Estimates, from a fitted model

Each compound, then its ML-estimated melting point [K]
thallium(III) sulfide: 663
Ag2O9Pd14: 1302
CeC: 2133
Ta5Ge3: 2445
I4/mmm Cd4Nd: 1089
Co3Zn2Se2: 1187
Pm-3n GeRh3: 1643
MgNa2Te3Zn: 1032
Y2Rb3Cl9: 1009
CdCrSiTeO8: 1387
Sn0.96Ti0.04O2: 2094
Ni2Pr2Zn: 1043
Gd12Al4In2Si3Ni2: 1477
GeN3: 822
Pr0.15Gd0.85S1.01O0.015: 2357
Ag3Sm2Yb2CsS8: 1571
Fe2GeO5: 1591
AuNb: 1909
Cl7ErNi2: 909
CuAsO2: 811
Zn2Sn: 602
CuHo2Se3I: 1517
Pnma CsTeGeN: 860
Fm-3m MoSb: 1740
SiMnPd: 1324
Ir10Zr11: 2527
PPt3: 1361
Pd2Yb: 1665
NiMn2F10: 751
HoMo0.7425S0.2475O0.006: 1671
PbSe0.92S0.08: 1304
PdEuSe4Si: 1163